Machine-learning estimates, not calculations

Calculations on substitutional Fe on the Al sublattice paired with a Mg_Al substitution in wurtzite AlN (space group P63mc) with ML-estimated HSE06 yield a binding energy when E_F lies at mid-gap of 0.08 eV.

With ML-HSE06, we obtain for S at a site normally held by O paired with an extra K atom between lattice sites at nearest-neighbour distance in monoclinic HfO2 a complex binding energy, S_O(+6) + K_i(+1) → S_O–K_i(+7) of -1.09 eV.